1. SrCa2Ni2S5 (103) surface (P41212): ML-r2SCAN surface energy 0.68 J/m²
2. KBiS2 (C2/m): ML-r2SCAN mean linear thermal expansion at 300 K 23.4 ppm/K
3. AgP3N2H6S (P1): ML-r2SCAN+rVV10 hole mass 1.61 m_e
4. Ba3V4O13 (C2/c): ML-r2SCANh (remark: without LO-TO splitting) highest zone-center phonon frequency 984 cm⁻¹
5. non-crystalline Se93Si7: ML-r2SCAN+rVV10 (remark: a learned potential made the glass) Young's modulus 11.4 GPa
6. monolayer SnS on Fe(110): ML-r2SCAN+rVV10 with HSE06 band edges (remark: this method failed a lab check) electron barrier 0.95 eV
7. non-crystalline Si0.38Y0.37Ca0.25O0.63N0.63: ML-r2SCAN with HSE06's shift (remark: a learned potential made the glass; this method failed a lab check) predicted Tauc gap 3.88 eV
8. MgTe2O5 (Pbcn), at 300 K: ML-r2SCAN isotopically pure lattice thermal conductivity 2.69 W/(m K)
9. NpWO6 (P4): ML-r2SCAN+U, without spin-orbit coupling, averaged at 300 K, over all directions mean hole mass 12.3 mₑ
10. Mg18Zn2Ga6Au (P-62m): ML-r2SCAN formation energy -0.15 eV per atom
11. K6PtAs2 (R-3m), (01-15) surface: ML-r2SCAN+rVV10 surface energy 0.29 J/m²
12. Th3HfC4 (0001) surface (R-3m): ML-RPBE adsorption energy of N by RPBE -1.45 eV
13. Li3AgTe2 (I41/amd): ML-r2SCAN static dielectric constant 13.8
14. Hf3Ru3SiGe2 (P-62m): ML-r2SCAN shear modulus 107 GPa
15. AlLaF6 (R-3), (0001) surface, from the bulk band edges: ML-r2SCAN+U ionization potential 10.33 eV
16. GaIr on a ZrO2 substrate: ML-r2SCAN (remark: a learned potential made the glass) unrelaxed work of separation 1.35 J/m²
17. IrOCl3 (P4_2/mnm), interchange of one Ir atom and one Cl atom, charge: 0: ML-r2SCAN energy to exchange two nearby atoms 4.56 eV
18. AlAg2Cd (Cmc21), (100) surface: ML-r2SCAN surface energy 0.80 J/m²
19. Ca3Zn3SeO9 (Pbcm): ML-r2SCAN shear modulus 58 GPa
20. Cs3KTl2H6 (P-3m1): ML-r2SCAN mean electron effective mass 0.45 electron masses
21. Cr2Cu4Sn31Te36 (P21/m): ML-r2SCAN resistivity at 300 K 166 μΩ cm
22. YIn2La (110) surface (P4/mmm): ML-r2SCAN surface energy 0.89 J/m²
23. Si0.0625Ge0.84375Sn0.09375/Si0.1875Ge0.8125 on Si0.75Au0.25(110): ML-HSE06 with spin–orbit coupling (remark: this method failed a lab check) electron barrier from the first layer into the second 0.11 eV
24. Zr/Ge (001) metal-semiconductor junction: ML-r2SCAN with HSE06 band edges (remark: this method failed a lab check) electron barrier 0.38 eV
25. LuTi on an Al2O3 substrate, with 2 interfacial O atoms per nm²: ML-r2SCAN (remark: a learned potential made the glass; this method failed a lab check) effective work function 3.32 eV
26. non-crystalline HfO2-ZrO2-TiO2 (28 mol% ZrO2 and 28 mol% TiO2, balance HfO2): ML-r2SCAN+rVV10 (remark: a learned potential made the glass) density 6.90 g/cm³
27. Zr5Zn (C2/m): ML-r2SCAN formation energy -0.04 eV per atom
28. Sr2Pt2Si (C2/c): ML-r2SCAN bulk modulus 76 GPa
29. Rb4As2S5 (Cm): ML-r2SCAN+rVV10 mean electron effective mass 1.23 electron masses
30. a-Ti55Co24Zr21: ML-r2SCAN (remark: a learned potential made the glass; the modulus is about 15% above a fully relaxed glass's) Young's modulus 87 GPa
31. I2TeO6 (Pc): ML-HSE06 mean electron effective mass 0.87 electron masses
32. SrGa2 (010) surface (Cmmm): ML-BEEF-vdW, on RPBE's structures adsorption energy of O by BEEF-vdW -1.16 eV